Surrogate-model predictions

When F on O's site next to interstitial Cu in alpha-quartz SiO2 (space group P3221) is calculated with ML-predicted hybrid DFT (HSE06) (remark: shallow levels aren't counted), the transition level above valence band (+3/+2) is 0.61 eV.